Surrogate-model predictions

- ScAs (100) [Fm-3m]/LaOF (001) [P4/nmm] junction: ML-estimated r2SCAN+rVV10 (remark: this method failed a lab check: work of separation) ideal work of separation 1.7 J/m²
- Ag (100) [Fm-3m]/Ru2Si (001) [Pnma] junction: ML-estimated r2SCAN+rVV10 ideal work of separation 2.41 J/m²